# ML estimates for known or invented materials (not calculations)

CsPt4Si4 [No. 97] was studied in ML-r²SCAN, where its plasma energy ħω_p equals 2.68 eV.

Within ML-r2SCANh, Rb3B3Ta5ReO21 [No. 1] is found to have an E_form of -2.76 eV per atom.

Cu as a dilute alloying solute in Ge [No. 166] was studied in ML-r2SCAN+rVV10, where its dissolution energy from the elemental solute equals 1.22 eV.

Si0.73Ti0.27O2 glass was studied in ML-r2SCAN+rVV10 (remark: a learned potential made the glass), where its density ρ equals 2.49 g cm⁻³.

the Cd0.5Zn0.5S/In0.125Ga0.875As0.625P0.375 heterojunction, strained to GaAs (001) was studied in ML-HSE06 + spin-orbit coupling (remark: this method failed a lab check), where its VBM of Zn0.5Cd0.5S relative to In0.125Ga0.875As0.625P0.375 equals -1.33 eV.

Li2BaPa2O7 [No. 148] was studied in ML-r²SCAN, where its static dielectric constant ε_0 equals 18.3.

Ba7Pu2Zn4P2S18 [No. 143] was studied in ML-r2SCAN+rVV10, where its r2SCAN-BTE orientationally averaged lattice thermal conductivity at 300 K in the isotopically pure limit equals 0.92 W/(m K).

Bi2Cd2O7 [No. 227] was studied in ML-r²SCAN, where its G equals 63 GPa.

the rock-salt HoAs (100)/orthorhombic AlGaN2 (010) [wurtzite (10-10)] interface was studied in ML-r2SCAN+rVV10 with HSE06 band edges (remark: this method failed a lab check; 4f levels left out), where its φ_Bn equals 2.02 eV.

Sc3Ti2Si3 [No. 193] was studied in ML-r²SCAN, where its bulk modulus equals 110 GPa.

Within ML-r2SCAN+rVV10, amorphous B75Ca15Si10 oxide (remark: a learned potential made the glass) is found to have an elastic modulus of 47.6 GPa.

Within ML-r²SCAN, LaScGe2C2 [I4/mmm] is found to have an electrical resistivity at 300 K of 29.9 micro-ohm cm.

Within ML-r²SCAN, MgSi2Se5 [Cmcm] (temperature: 300) is found to have a r2SCAN-BTE orientationally averaged lattice thermal conductivity at 300 K in the isotopically pure limit of 2.20 W/(m K).

LaYCu2Sn4Ir2 [No. 8] was studied in ML-r²SCAN, where its E_form equals -0.54 eV per atom.

Within an ML model of a learned potential, amorphous La51Si28Ta21 oxynitride with 37% N is found to have a density ρ of 5.99 g cm⁻³.

Within ML-r²SCAN, Ag5Bi2Pd8 [No. 123] is found to have a plasma energy ħω_p of 4.34 eV.

Within ML-r²SCAN, Hf2NiMg3 [Pmm2] is found to have a plasma energy ħω_p of 3.64 eV.

the hexagonal Yb3Si5 (10-10)/cubic BaO (100) interface was studied in ML-r2SCAN+rVV10 with HSE06 band edges (remark: this method failed a lab check), where its φ_Bn equals 0.35 eV.

silicon aluminum boron oxynitride glass (Al/(Si+Al+B) = 0.2, B/(Si+Al+B) = 0.12, N/(N+O) = 0.65) was studied in ML-r2SCAN+rVV10 (remark: a learned potential made the glass), where its density ρ equals 2.83 g cm⁻³.

LuFe2As2 [I4/mmm] was studied in ML-r²SCAN, where its E_form equals -0.52 eV per atom.

Gd6CrTe2 [No. 189] was studied in ML-r²SCAN, where its G equals 28.1 GPa.

Within ML-HSE06 + spin-orbit coupling, GaAs0.375Sb0.625/In0.5Al0.5As0.9375Sb0.0625 on InAs(001) (remark: this method failed a lab check) is found to have a VBM of GaAs0.375Sb0.625 relative to In0.5Al0.5As0.9375Sb0.0625 of 0.57 eV.

Within ML-r²SCAN, neutral Va_O in Ac24Nb2O41 [No. 16] (O-rich) is found to have a defect formation enthalpy ΔH_f of 5.82 eV.

Within ML-r2SCAN+rVV10 with HSE06 band edges, P_Se in MgSe [No. 186] (remark: further charges may be stable) is found to have a charge-state transition level (0/−) referenced to the VBM of 1.48 eV.